## inverse spinel Co2NiO4 (space group Imma)
ML-r2SCAN+U results
remark: without LO-TO splitting
highest Γ-point phonon frequency: 688 cm⁻¹

## Ca4HfS6 (space group Pc)
ML-r2SCAN+rVV10 results
remark: without LO-TO splitting
highest Γ-point phonon frequency: 359 cm⁻¹